bcc Cr, dilute Mg solute
functional: ML-DFT (r2SCAN)
heat of solution from its element: 1.3 eV

bcc V, dilute Si solute
functional: ML-DFT (r2SCAN)
heat of solution from its element: -1.6 eV